According to ML-DFT (r2SCAN), BaCaAl (space group Imma) has a ħω_p of 2.69 eV. At the ML-r²SCAN with HSE06 band edges level, interstitial Cu in chalcopyrite CuInTe2 (in the growth environment that most promotes this defect) (remark: further charges may be stable) shows a defect formation enthalpy with the Fermi energy at midgap of 1.14 eV. At the ML-DFT (r2SCAN) level, In7CoBi3Au6 (space group P1) shows a ħω_p of 3.72 eV. According to ML-r²SCAN with HSE06 band edges, ReB2 on Ge(111) (remark: this method failed a lab check) has a φ_Bn of 0.56 eV.